Predictions of a model fitted to DFT for possibly hypothetical materials

Q: What does ML-DFT-r2SCAN give for amorphous Mo-Au-Si (25 at.% Au and 20 at.% Si, balance Mo) (remark: a learned potential made the glass)?
A: The mean bond length ⟨d⟩ is 2.817 angstrom.